Estimates for ideal, clean interfaces

TiH₂(112) on Li(100) by surrogate r2SCAN+rVV10 → work of separation W_sep 1.3 J m-2
Mo(111) on InSe(0001) (P6₃/mmc) by surrogate r2SCAN+rVV10 (remark: this method failed a lab check: work of separation) → work of separation W_sep 1.7 J m-2
HgF₂(111) on Bi₂O₂S(021) by surrogate r2SCAN+rVV10 → work of separation W_sep 0.9 J m-2
Ti(0001) on Ag₂F(01-11) by surrogate r2SCAN+rVV10 → work of separation W_sep 4.1 J m-2